Estimates, from a fitted model

<!-- Cs2K6Nd2S9Te7 ML-estimated fundamental band gap: 0.51 eV -->
<!-- Tl2Cu2GeSe4 ML-estimated fundamental band gap: 1.26 eV -->
<!-- Pt0.01P0.99 ML-estimated fundamental band gap: 0.43 eV -->
<!-- ZrTe4Br6 ML-estimated fundamental band gap: 1.38 eV -->
<!-- Cs3La3Na2S9Te ML-estimated fundamental band gap: 1.37 eV -->
<!-- Li2La0.75Rh0.25Ta2O7 ML-estimated fundamental band gap: 4.90 eV -->
<!-- KO6P2Sb (P2_1) ML-estimated fundamental band gap: 4.61 eV -->
<!-- Lu0.7Sc0.3FeO3 ML-estimated fundamental band gap: 1.76 eV -->
<!-- Fe2HfS2Se2 ML-estimated fundamental band gap: 0.73 eV -->
<!-- CsCl0.95Br0.05 ML-estimated fundamental band gap: 7.95 eV -->
<!-- Sr(GaSe2)2 (Fddd) ML-estimated fundamental band gap: 2.92 eV -->
<!-- Cs3Sb1.93Bi0.07Cl9 ML-estimated fundamental band gap: 2.91 eV -->